Neither calculated nor measured, every value below is a machine-learned model's estimate of what the named method would find. Some random noise has been added.

The entry for the Pb(001)/YF3(001) interface after the addition of oxygen at a dose of 1.3e15 cm^-2 (remark: not checked against measurements) records the ML-estimated r²SCAN relaxed work of adhesion as 0.58 J/m^2.
Using ML-estimated r2SCAN+rVV10, we find that the relaxed film-substrate work of separation for the Pd(111)/baddeleyite-structured HfO2(111) junction incorporating nitrogen at an areal density of 10.3 nm^-2 (remark: this method failed a lab check: a work of adhesion's change between two substrates) is about 0.3 J/m^2.
Evaluating the relaxed interfacial work of separation for W(110)/LaPO4(010) with chlorine at a coverage of 2/3 ML between film and substrate (remark: not checked against measurements) with ML-estimated r²SCAN gives about 0.1 J/m^2.
Going by ML-estimated r2SCAN+rVV10, the work of adhesion (energy per area to part the interface into relaxed surfaces, leaving the impurity where the energy is lower) for Rh(001) on polar orthorhombic hafnia-structured ZrO2(100) with oxygen impurities at 4.9e14 cm⁻² between them (remark: this method failed a lab check: a work of adhesion's change between two substrates) should be 2.2 J/m^2.
If ML-estimated r2SCAN+rVV10 is used for Sn(100) on ZrN(001) with 9.5e14 fluorine atoms per square centimetre where the two meet (remark: this method has passed no lab check, and failed one on pairs that react), the resulting relaxed work of separation (cost per unit area of detaching the film, with the impurity on the more favourable face) is about 0.6 J/m^2.
The relaxed adhesion energy (work per area to split the interface, minimized over which surface keeps the impurity) that ML-estimated r2SCAN+rVV10 assigns to Pt(111) on Pt-terminated PtCoO2(0001) with 1.3e15 chromium atoms per square centimetre trapped beneath the film (remark: this method has passed no lab check, and failed one on pairs that react) is 5.7 J/m^2.
Going by ML-estimated r²SCAN, the work of separation after relaxation for an overlayer of Sb(0001) on Zr-terminated ZrB2(0001) with 2.00 ML of chlorine at the buried interface (remark: not checked against measurements) should be about 0.5 J/m^2.
This section concerns an overlayer of In(101) on SrO(001) with carbon at a coverage of 1.15 ML at the buried interface (remark: not checked against measurements), whose relaxed separation work (lower of the values for leaving the impurity on the film or on the substrate) in ML-estimated r²SCAN is 0.4 J/m^2.
With ML-estimated r2SCAN+rVV10, the work of separation (relaxed, with the impurity staying on whichever surface gives the lower energy) for Ag(111) deposited over nitrogen at a coverage of 1/2 ML on C49-structured TiSi2(111) (remark: this method has passed no lab check, and failed one on pairs that react) is 1.06 J/m^2.
Note that the ML-estimated r2SCAN+rVV10 work of separation after relaxation for the Cu(111)/Cu2O(111) interface with 9.7 atoms/nm² of titanium (remark: this method failed a lab check: a work of adhesion's change between two substrates) is 2.1 J/m^2.
